# Predictions of a model fitted to DFT for real and hypothetical materials (not simulated directly)

Calculations on the In4SnSb2Se (101) surface [I-42m, #121] (from the bulk band edges) with ML-HSE06 yield an ionization energy of 4.88 eV.
Calculations on amorphous N57B27Y16 oxide with ML-r²SCAN+rVV10 (remark: a learned potential made the glass) yield a density (d) of 3.43 g/cm³.